Estimated by a model fitted to DFT

## orthorhombic HfO2 [Pca2_1], Mg_Hf-Te_O pair
ML-HSE06 results
binding energy of the complex (isolated defects minus complex) for E_F = E_v + E_g/2: 0.79 eV